# Machine-learning estimates for real and hypothetical materials

With ML-r2SCAN+rVV10, we obtain for orthorhombic sodium trichloride (NaCl3) (Pnma) an estimated least direct gap of 2.84 eV.